Learned estimates of DFT results for materials that may not exist (not simulated directly)

## rhombohedral Ti3MnSb2P6O24 (R3, No. 146)
ML-r²SCAN+U results
predicted dE_g/d ln V: 0.94 eV